{"formula": "BaTa2O3(VO4)2", "sg": "R-3m", "xc": "ML-r²SCAN", "predicted gap slope with log volume [eV]": -1.63}
{"formula": "Ba2FeO3", "sg": "C2/c", "case": "(001) surface, from the bulk band edges", "xc": "ML-r²SCAN+U", "electron affinity [eV]": 1.07}
{"formula": "Cl4 Gd2 Po1", "sg": "#15", "xc": "ML-r²SCAN shifted to the HSE06 gap", "predicted onset above band gap [eV]": 0.099}
{"formula": "Sr2MgAl2P4", "sg": "C2/m", "case": "at 300 K", "xc": "ML-r²SCAN", "heat capacity weighted anharmonic linewidth percent of frequency": 3.09}
{"formula": "Co3 Fe1 Ge1 Y4", "sg": "#12", "xc": "ML-r²SCAN", "elastic constant (C66) [GPa]": 36.5}
{"formula": "Co1 Ga5 Th2 Y1", "sg": "#123", "xc": "ML-r²SCAN", "absorption of a small sphere in water (700 to 1350 nm) [μm²/μm³]": 4.34}
{"formula": "Hf10Cu2Ni3Pt9", "sg": "P2/m", "xc": "ML-r²SCAN", "density [g/cm³]": 15.8}
{"formula": "LiHoSe2", "sg": "R-3m", "xc": "ML-r²SCAN", "electron polaron binding [meV]": 55}
{"formula": "SrLaScO4", "sg": "R-3", "case": "at 300 K", "xc": "ML-r²SCAN", "median lifetime (heat carriers) [ps]": 8.0}
{"formula": "Al4 Te3", "sg": "#58", "case": "at 300 K", "xc": "ML-r²SCAN+rVV10", "frequency below which heat is carried (50%) [cm-1]": 34.5}
{"formula": "C2H10TeN2O10S2", "sg": "C2/c", "xc": "ML-r²SCAN+U+rVV10 shifted to the HSE06 gap", "direct absorption at 589 nm [per μm]": 0.0}
{"formula": "Er3Pd2CuIn3", "sg": "P-62m", "xc": "ML-r²SCAN", "states at Fermi level [per eV per atom]": 0.495}
{"formula": "perovskite PrVO3", "xc": "ML-HSE06", "refractive index": 2.22}
{"formula": "Al5 Fe4 Mn16 V15", "sg": "#123", "xc": "ML-r²SCAN", "lowest plasma frequency [eV]": 1.78}
{"formula": "Hf2 Pt1 Sn1", "sg": "#38", "xc": "ML-r²SCAN", "resistivity times mean free path along best axis [×10⁻¹⁶ Ω m²]": 10.5}
{"formula": "Bi2Rh5Zn", "sg": "I4/mmm", "xc": "ML-r²SCAN", "permittivity at 633 nm (ε1)": -4.2}